Properties predicted by machine learning for possibly hypothetical materials

We ran ML-DFT (r2SCAN) on NiGe on AlP(110) and found that its interface energy is 1.23 J/m2.
When Nb2B3(010) [Cmcm] on MgO(100) [Fm-3m] is calculated with ML-r2SCAN+rVV10 (remark: this method failed a lab check), the ideal work of separation is 1.26 J/m2.
When Pt(111)/ML ZrS3 is calculated with ML-r2SCAN+rVV10, the work of adhesion W_adh for rigid separation is 1.41 J/m2.
We ran ML-r2SCAN+rVV10 with HSE06 band edges on a RuAl(110) coating on ThO2(110) and found that its Schottky barrier height for electrons is 2.94 eV.
We ran ML-r2SCAN+rVV10 with HSE06 band edges on the LiCl(100) [Fm-3m]/MgSe(100) [Fm-3m] interface and found that its valence-band edge of LiCl above that of MgSe is -3.06 eV.
We ran ML-hybrid DFT (HSE06) on the (10-10) surface of PuBr3 (P63/m) (from the bulk band edges) and found that its E_vac − E_VBM is 7.36 eV.
When amorphous SiAlYON (19.1 at.% Si, 14.7 at.% Al, 2.9 at.% Y, 60 at.% O and 3.2 at.% N) is calculated with ML-DFT (r2SCAN) (remark: a learned potential made the glass), the formation energy is -2.94 eV/atom.
When Nb2CS2/ML MoTe2 is calculated with ML-r2SCAN+rVV10 with HSE06 band edges (remark: this method failed a lab check), the Schottky barrier height for electrons is 1.39 eV.
We ran ML-DFT (r2SCAN) on AgHfO(AsO4) (C2/c) and found that its average electron effective mass is 0.44 mₑ.
We ran ML-r2SCAN+rVV10 on a neutral mercury vacancy (V_Hg) in cubic Hg4 S1 Te3 (P-43m) (Hg-rich regime) and found that its formation energy E_f is 1.19 eV.
We ran ML-r2SCAN+U on triclinic I4 La4 Ni1 O24 Zn3 (P-1) and found that its predicted E_g is 2.19 eV.
When Sr4CrNiNb2O12 (P4mm) is calculated with ML-r2SCAN+U (remark: without LO-TO splitting), the highest optical phonon frequency at Γ is 832 cm⁻¹.
We ran ML-r2SCAN+rVV10 on NbAu2(10-10) [P6/mmm] on NbSb2(10-1) [C2/m] (remark: this method failed a lab check) and found that its ideal work of separation is 2.65 J/m2.
We ran ML-hybrid DFT (HSE06) on a fluorine vacancy (V_F) in tetragonal Ba1 Cu1 F1 Se1 (P4/nmm) (remark: further charges may be stable) and found that its trap level E_t − E_v (+/0) is 1.74 eV.
When a Mg(0001) coating on SrMoO4(001) is calculated with ML-r2SCAN+rVV10 with HSE06 band edges, the Schottky barrier height for electrons is 0.48 eV.
We ran ML-hybrid DFT (HSE06) on amorphous germanium tantalum oxide (Ta/(Ge+Ta) = 0.46) (remark: a learned potential made the glass) and found that its predicted band gap (tail states included) is 4.84 eV.
When a single Ni ↔ Co site swap in tetragonal Co4 Ni1 Sc5 (P4/mmm) (charge: 0) is calculated with ML-DFT (r2SCAN), the close anti-site pair energy is -0.10 eV.
We ran ML-r2SCAN+U on orthorhombic Ga2 O5 Si1 (Cmc2_1) (remark: without LO-TO splitting) and found that its highest optical phonon frequency at Γ is 1080 cm⁻¹.
We ran ML-DFT-PBEsol on Ge10NiO21 (P-1) and found that its K_0 is 226 GPa.
We ran ML-DFT (r2SCAN) on rhombohedral Hg2 Mg1 O2 (R-3m) and found that its formation energy from the elements is -1.31 eV/atom.
We ran ML-PBE0 on cubic Ac8 Al8 Ba1 O48 Sr7 Ti8 (F-43m) (remark: without LO-TO splitting) and found that its highest optical phonon frequency at Γ is 836 cm⁻¹.
When trigonal lanthanum sesquioxide (P-3m1) is calculated with ML-DFT (r2SCAN), the hole eff. mass is 1.97 mₑ.
We ran ML-r2SCAN+rVV10 with HSE06 band edges on tellurium-site arsenic (As_Te) in hexagonal molybdenum(IV) telluride (P-6m2) (remark: further charges may be stable) and found that its trap level E_t − E_v (0/-) is 0.19 eV.
We ran ML-DFT (r2SCAN) on a Mn gate electrode on amorphous HfO2 (remark: a learned potential made the glass; this method failed a lab check) and found that its WF_eff is 4.05 eV.